Estimated by a model fitted to DFT

α-Al2O3, defect pair of a substitutional zirconium impurity at the aluminum site and a sodium interstitial defect (Zr_Al–Na_i) by surrogate HSE → association energy (positive = bound) for neutral defects 1.89 eV
beta-Ga2O3, defect pair of a substitutional nitrogen impurity at the oxygen site and a substitutional sodium impurity at the gallium site (N_O–Na_Ga) by ML-predicted HSE (remark: shallow levels aren't counted) → trap level Et − Ev (0/+) 2.16 eV
monoclinic ZrO2 (P21/c), As on O's site next to Ga on Zr's site by ML-estimated HSE → association energy (positive = bound) for As_O (q = +7) + Ga_Zr (q = -1) ⇌ (As_O-Ga_Zr) (q = +6) 2.97 eV
4H-SiC (P63mc), defect pair of a substitutional nitrogen impurity at the silicon site and a beryllium interstitial defect (N_Si–Be_i) by ML-predicted HSE (remark: shallow levels aren't counted) → trap level Et − Ev (0/+) 2.5 eV
monoclinic HfO2, migration of the N_O–Va_O pair, charge state -1 by ML-HSE → migration barrier 3.17 eV
tetragonal SrTiO3 (I4/mcm), defect pair of a potassium interstitial defect and a sodium interstitial defect (K_i–Na_i) by ML-HSE → association energy (positive = bound) for neutral defects -0.07 eV
C (Fd-3m), defect pair of a fluorine interstitial defect and a hydrogen interstitial defect (F_i–H_i) by surrogate HSE → association energy (positive = bound) for F_i (q = -1) + H_i (q = +1) ⇌ (F_i-H_i) (q = 0) 2.63 eV
wurtzite GaN (P63mc), defect pair of a substitutional phosphorus impurity at the nitrogen site and a substitutional tellurium impurity at the nitrogen site (P_N–Te_N) by estimated HSE → association energy (positive = bound) for P_N (q = +1) + Te_N (q = +2) ⇌ (P_N-Te_N) (q = +3) 0.67 eV